Surrogate-model predictions

1. GaN in P63mc, substitutional Se on the N sublattice diffusing with a N vacancy in charge state 0, wurtzite: estimated HSE06 long-range migration barrier 4.69 eV
2. zinc-blende GaAs in F-43m, Co interstitial beside S in place of one As atom: estimated HSE06 charge-conserving binding energy for S_As(+1) + Co_i(+1) → S_As–Co_i(+2) -0.37 eV
3. monoclinic HfO2, C at an interstitial site with Ta occupying one Hf site as its nearest neighbour: surrogate HSE06 (remark: shallow levels aren't counted) transition level above valence band (+5/+3) 2.53 eV
4. monoclinic ZrO2, P substituting for O paired with an Y_Zr substitution: ML-predicted HSE06 (remark: shallow levels aren't counted) +4/+2 charge-state transition energy above the VBM 2.4 eV
5. 4H-SiC in P63mc, O_Si-Sc_Si complex: estimated HSE06 binding energy (positive if they attract) (O_Si(-1) + Sc_Si(-1) → O_Si–Sc_Si(-2)) 0.8 eV
6. α-quartz SiO2 in P3221, interstitial O atom next to an interstitial Cr atom: estimated HSE06 (remark: shallow levels aren't counted) transition level above valence band (+2/+1) 0.91 eV
7. beta-Ga2O3 in C2/m, Sb_Ga substitutional defect as a nearest neighbour of a vacant Ga site: ML-estimated HSE06 binding energy (positive if they attract) (Sb_Ga(+2) + v_Ga(-2) → Sb_Ga–v_Ga(0)) 2.08 eV
8. alpha-quartz GeO2 in P3121, In on Ge's site next to interstitial C: ML-predicted HSE06 (remark: shallow levels aren't counted) ε(+1/0) above the valence band maximum 4.01 eV
9. silicon, Te_Si substitutional defect as a nearest neighbour of one Cu atom in an interstitial position: surrogate HSE06 (remark: shallow levels aren't counted) energy of the +2/+1 transition above the valence band top 0.32 eV
10. bixbyite In2O3, K on In's site next to Sn on In's site: ML-estimated HSE06 pair binding energy for a Fermi level at the host's own trapped hole's level -0.03 eV
11. bulk 2H-MoS2, Mo monovacancy adjacent to the La-on-Mo substitution: ML-HSE06 (remark: shallow levels aren't counted) thermodynamic charge transition level (-1/-2) from the valence band 0.81 eV
12. WSe2, B interstitial in charge state -1, bulk 2H: ML-predicted HSE06 migration barrier 1.26 eV
13. bixbyite Y2O3, Cl on O's site next to La on Y's site: ML-HSE06 E_B (neutral) 0.24 eV
14. theta-Al2O3 in C2/m, N_O substitutional defect and Ca on the Al sublattice side by side: surrogate HSE06 binding energy of the -1 complex -0.04 eV
15. zinc-blende GaP, Na on Ga's site next to a vacancy of Ga: estimated HSE06 (remark: shallow levels aren't counted) E_C − ε(-2/-3) 0.91 eV
16. HfZrO4 in Pc, Ta at a site normally held by Hf next to In at a site normally held by Zr, an ordered alloy: ML-HSE06 (remark: shallow levels aren't counted) -4/-5 thermodynamic level (from VBM) 5.52 eV
17. wurtzite AlN, nearest-neighbor pair of a Cl_i interstitial and oxygen on the nitrogen site: estimated HSE06 (remark: shallow levels aren't counted) location of ε(+2/+1) above the valence band edge 2.11 eV